Learned estimates of DFT results for materials that may not exist

[ML-r2SCAN+SOC] trigonal SrHf(AsO4)2 (P-3): r2SCAN band gap with spin-orbit coupling = 4.72 eV
[ML-HSE06+SOC] InAs0.3125P0.6875/In0.25Al0.75As heterojunction grown on In0.875Ga0.125As(001): predicted bandgap of InAs0.3125P0.6875 = 0.89 eV
[ML-r2SCAN meta-GGA] monoclinic La2Fe2Si2C (C2/m): ρλ product along the best axis = 67.8 ×10⁻¹⁶ Ω m²
[ML-r2SCAN meta-GGA] orthorhombic Hf5MgSc10Al2Ru12 (Pmm2): real part of the dielectric function at 633 nm = 4.2